# Surrogate-model predictions for materials that may not exist (not calculations)

ML-r2SCAN+rVV10 run on Zn₃P₂(101)/WSi₂(001) (remark: this method failed a lab check) finished: work of separation = 1.70 J/m²
ML-DFT (r2SCAN) run on Ag₂BaCuLa₂Ni₂Si₅ (space group P4/nmm, tetragonal) finished: estimated band gap = 0.00 eV
ML-DFT (r2SCAN) run on CHf₃In (space group Cmcm, orthorhombic), (021) surface finished: surface energy = 2.05 J/m2
ML-HSEsol run on B₃BiO₆ (space group R3̄, rhombohedral) finished: estimated band gap = 5.30 eV
ML-r2SCAN+rVV10 run on NaH(100)/BeO(112̄0) (remark: this method failed a lab check) finished: work of separation = 0.69 J/m²
ML-r2SCAN+rVV10 run on stack of two CoSb₂O₃I₂ monolayers (remark: this method failed a lab check) finished: work of separation = 0.248 J/m²
ML-r2SCAN+rVV10 run on GeSeTe (space group P2₁/c, monoclinic) finished: mean lattice thermal conductivity with one isotope of each element at 300 K by the Boltzmann equation in r2SCAN = 1.13 W/(m K)
an ML model of a dielectric-dependent hybrid with spin–orbit coupling run on SrHfO3/CaZr0.75Ti0.25O3 on NdScO3(001) (remark: this method failed a lab check) finished: hole barrier from the first layer into the second = -0.20 eV